Neural-network predictions for possibly hypothetical materials

With ML-r2SCAN, we obtain for Ca and Ga on each other's sites in CaAg4Ga (space group F-43m) (charge: 0) a close anti-site pair energy of 0.51 eV.